compound; functional; remark; static dielectric constant
amorphous Si69P25Ge6 oxide; ML-DFT (r2SCAN); a learned potential made the glass; 4.17
a-SiBON (33.7 at.% Si, 2.1 at.% B, 51.3 at.% O and 12.8 at.% N); ML-DFT (r2SCAN); a learned potential made the glass; 4.51
amorphous aluminum zinc oxide (Zn/(Al+Zn) = 0.42); ML-DFT (r2SCAN); a learned potential made the glass; 9.8
amorphous Al82Mo18 oxide; ML-DFT (r2SCAN); a learned potential made the glass; 10.1
a-Te-Sb-Ge (11 at.% Sb and 1 at.% Ge, balance Te); ML-DFT (r2SCAN); a learned potential made the glass; 41.8
amorphous tin magnesium hafnium indium oxide (Mg/(Sn+Mg+Hf+In) = 0.29, Hf/(Sn+Mg+Hf+In) = 0.13, In/(Sn+Mg+Hf+In) = 0.02); ML-DFT (r2SCAN); a learned potential made the glass; 14.4
amorphous aluminum strontium oxide (Sr/(Al+Sr) = 0.33); ML-DFT (r2SCAN); a learned potential made the glass; 9.7
a-Si0.421C0.579:H (43 at.% H, 2.326 g/cm3); ML-DFT (r2SCAN); a learned potential made the glass; 7.04
a-S-Ge-Te-Si (12 at.% Ge, 12 at.% Te and 6 at.% Si, balance S); ML-DFT (r2SCAN); a learned potential made the glass; 7.33
a-SiScON (22.6 at.% Si, 18.5 at.% Sc, 31.3 at.% O and 27.7 at.% N); ML-DFT (r2SCAN); a learned potential made the glass; 13.0
a-Se-Ga-Te (31 at.% Ga and 13 at.% Te, balance Se); ML-DFT (r2SCAN); a learned potential made the glass; 13.8
amorphous hafnium titanium yttrium calcium oxide (Ti/(Hf+Ti+Y+Ca) = 0.35, Y/(Hf+Ti+Y+Ca) = 0.22, Ca/(Hf+Ti+Y+Ca) = 0.04); ML-DFT (r2SCAN); a learned potential made the glass; 21.7